Estimates from a network trained on simulations for materials that may not exist:

According to ML-r²SCAN, amorphous Ti62Si23Hf15 (remark: a learned potential made the glass) has a density (d) of 6.15 g/cm3.
According to ML-r2SCAN+rVV10, NaN3(11-20)/PbO(100) (remark: this method failed a lab check) has a work of separation per unit area of 0.24 J m⁻².
At the ML-r²SCAN level, trigonal Al2ZnCo3Si10P13 (#143) (remark: without LO-TO splitting) shows a highest phonon wavenumber at q = 0 (without LO–TO splitting) of 522 cm^-1.
At the ML-optB86b-vdW level, orthorhombic Y4CuS2 (#63) shows a predicted bandgap of 0.00 eV.
According to ML-r2SCAN+rVV10, a neutral S vacancy in BeGa4As4S (R3m) (S-rich) has a defect formation enthalpy ΔH_f of 4.21 eV.
At the ML-r2SCAN+rVV10 with HSE06 band edges level, ZnF2(110) on CaI2(0001) shows a hole barrier from the film into the substrate of -3.55 eV.
At the ML-r2SCAN+rVV10 level, triclinic C10H18O10Ra (#2) shows an E_f of -0.80 eV/atom.
At the ML-r²SCAN level, trigonal LaZnAlP2 (#164) shows a predicted bandgap of 0.00 eV.
At the ML-r2SCAN+rVV10 level, a-TaSiZrOx (Ta:Si:Zr = 64:25:11) (remark: a learned potential made the glass) shows a density (d) of 6.01 g/cm3.
According to ML-r2SCAN+rVV10, triclinic Rb8K8Pb15IrCl48 (#1) has a predicted bandgap of 1.00 eV.
According to ML-r²SCAN, amorphous Si85Ta10Mg5 oxynitride with 15% N (remark: a learned potential made the glass) has a formation energy of -2.57 eV/atom.
According to ML-r2SCAN and r2SCAN+rVV10, monoclinic YBiSe3 (#11) has a high-frequency dielectric constant ε_∞ of 8.6.